Task: estimate the ML-r2SCAN+rVV10 with HSE06 band edges result for the orthorhombic HfGeTe4(010)/cubic KF(100) heterointerface, coincidence cell 2.
Answer: ΔEv (HfGeTe4 relative to KF) 3.46 eV

Task: estimate the ML-r2SCAN+rVV10 with HSE06 band edges result for P21/c TaON(100) on Pmc21 AlGaN2(100) [wurtzite (11-20)].
Answer: ΔEv (TaON relative to AlGaN2) 0.22 eV

Q: What does ML-r2SCAN+rVV10 with HSE06 band edges give for P-3m1 SrMg2As2(10-11) on P-3m1 MgI2(0001)?
A: The ΔEv (SrMg2As2 relative to MgI2) is 3.18 eV.

Task: estimate the ML-r2SCAN+rVV10 with HSE06 band edges result for the cubic NaI(100)/SiO2(110) [I-42d] heterointerface, coincidence cell 2.
Answer: ΔEv (NaI relative to SiO2) 3.30 eV

Task: estimate the ML-r2SCAN+rVV10 with HSE06 band edges result for the orthorhombic RuAs2(010)/cubic AlAs(110) heterointerface.
Answer: ΔEv (RuAs2 relative to AlAs) -0.08 eV

Task: estimate the ML-r2SCAN+rVV10 with HSE06 band edges result for the tetragonal BiOBr(001)/trigonal HfS2(0001) heterointerface.
Answer: ΔEv (BiOBr relative to HfS2) -1.00 eV

Q: What does ML-r2SCAN+rVV10 with HSE06 band edges give for P3121 Te(10-10) on P212121 BaGeO3(001)?
A: The ΔEv (Te relative to BaGeO3) is 2.66 eV.

Q: What does ML-r2SCAN+rVV10 with HSE06 band edges give for the cubic NaCl(100)/hexagonal ZnO(11-20) heterointerface?
A: The ΔEv (NaCl relative to ZnO) is -1.46 eV.

Q: What does ML-r2SCAN+rVV10 with HSE06 band edges give for the cubic KF(100)/tetragonal ZnSiAs2(110) heterointerface?
A: The ΔEv (KF relative to ZnSiAs2) is -2.95 eV.

Q: What does ML-r2SCAN+rVV10 with HSE06 band edges give for the monoclinic La2SiO5(010)/cubic BN(110) heterointerface?
A: The ΔEv (La2SiO5 relative to BN) is -0.66 eV.

Q: What does ML-r2SCAN+rVV10 with HSE06 band edges give for R-3m Ba3As2O8(0001) on F-43m GaP(110)?
A: The ΔEv (Ba3As2O8 relative to GaP) is -0.14 eV.

Task: estimate the ML-r2SCAN+rVV10 with HSE06 band edges result for the monoclinic YTaO4(001)/monoclinic ZrS3(001) heterointerface.
Answer: ΔEv (YTaO4 relative to ZrS3) -1.70 eV

Task: estimate the ML-r2SCAN+rVV10 with HSE06 band edges result for R-3c LaAlO3(10-14) on P42/mnm SnO2(110).
Answer: ΔEv (LaAlO3 relative to SnO2) 0.02 eV

Task: estimate the ML-r2SCAN+rVV10 with HSE06 band edges result for the orthorhombic BiVO4(010)/4H SiC(11-20) heterointerface.
Answer: ΔEv (BiVO4 relative to SiC) -1.58 eV

Task: estimate the ML-r2SCAN+rVV10 with HSE06 band edges result for the monoclinic V2O5(001)/tetragonal SrHCl(001) heterointerface.
Answer: ΔEv (V2O5 relative to SrHCl) -2.02 eV

Task: estimate the ML-r2SCAN+rVV10 with HSE06 band edges result for the orthorhombic GeS(001)/tetragonal PbTiO3(100) heterointerface.
Answer: ΔEv (GeS relative to PbTiO3) 1.14 eV

Task: estimate the ML-r2SCAN+rVV10 with HSE06 band edges result for the tetragonal PbBrF(001)/cubic NdN(100) heterointerface (remark: 4f levels left out).
Answer: ΔEv (PbBrF relative to NdN) -3.20 eV

Task: estimate the ML-r2SCAN+rVV10 with HSE06 band edges result for the rhombohedral AlF3(10-11)/cubic Si(111) heterointerface.
Answer: ΔEv (AlF3 relative to Si) -6.90 eV

Task: estimate the ML-r2SCAN+rVV10 with HSE06 band edges result for Pmc21 AlGaN2(100) [wurtzite (11-20)] on R-3m Ba3Nb2O8(01-12).
Answer: ΔEv (AlGaN2 relative to Ba3Nb2O8) 1.54 eV

Task: estimate the ML-r2SCAN+rVV10 with HSE06 band edges result for the cubic BaF2(111)/rhombohedral RbSmO2(0001) heterointerface (remark: 4f levels left out).
Answer: ΔEv (BaF2 relative to RbSmO2) -6.44 eV

Task: estimate the ML-r2SCAN+rVV10 with HSE06 band edges result for P-1 HfZrO4(101) [baddeleyite (-101)] on F-43m ZnSe(110).
Answer: ΔEv (HfZrO4 relative to ZnSe) -2.11 eV

Task: estimate the ML-r2SCAN+rVV10 with HSE06 band edges result for the rhombohedral NiCl2(0001)/tetragonal Cu2ZnSnS4(001) heterointerface, coincidence cell 2.
Answer: ΔEv (NiCl2 relative to Cu2ZnSnS4) -2.44 eV

Q: What does ML-r2SCAN+rVV10 with HSE06 band edges give for the cubic K2Pt(111)/cubic ThO2(110) heterointerface?
A: The ΔEv (K2Pt relative to ThO2) is 1.91 eV.

Q: What does ML-r2SCAN+rVV10 with HSE06 band edges give for the cubic Ge(100)/orthorhombic Ca2Ge(100) heterointerface?
A: The ΔEv (Ge relative to Ca2Ge) is 0.27 eV.

Q: What does ML-r2SCAN+rVV10 with HSE06 band edges give for the trigonal CaMg2Sb2(10-11)/tetragonal Tb2O2Te(102) heterointerface, coincidence cell 2 (remark: 4f levels left out)?
A: The ΔEv (CaMg2Sb2 relative to Tb2O2Te) is 0.86 eV.

Task: estimate the ML-r2SCAN+rVV10 with HSE06 band edges result for the rhombohedral NaScO2(0001)/monoclinic La2SiO5(100) heterointerface.
Answer: ΔEv (NaScO2 relative to La2SiO5) 0.83 eV

Task: estimate the ML-r2SCAN+rVV10 with HSE06 band edges result for the tetragonal NdSF(001)/cubic Gd2O3(110) heterointerface (remark: 4f levels left out).
Answer: ΔEv (NdSF relative to Gd2O3) 0.97 eV

Q: What does ML-r2SCAN+rVV10 with HSE06 band edges give for the cubic Li2O(111)/cubic Ge(110) heterointerface?
A: The ΔEv (Li2O relative to Ge) is -1.41 eV.

Task: estimate the ML-r2SCAN+rVV10 with HSE06 band edges result for the rhombohedral ZnSnO3(11-20)/orthorhombic CaSnO3(100) heterointerface, coincidence cell 2.
Answer: ΔEv (ZnSnO3 relative to CaSnO3) 0.30 eV

Q: What does ML-r2SCAN+rVV10 with HSE06 band edges give for the cubic SrTiO3(100)/rhombohedral Al2O3(01-12) heterointerface, coincidence cell 2?
A: The ΔEv (SrTiO3 relative to Al2O3) is 0.61 eV.

Task: estimate the ML-r2SCAN+rVV10 with HSE06 band edges result for C2/m Zn2V2O7(021) on Cmc21 Si2N2O(010).
Answer: ΔEv (Zn2V2O7 relative to Si2N2O) -1.05 eV

Q: What does ML-r2SCAN+rVV10 with HSE06 band edges give for the cubic TlCl(110)/tetragonal HgCdTe2(001) [zincblende (100)] heterointerface?
A: The ΔEv (TlCl relative to HgCdTe2) is -1.18 eV.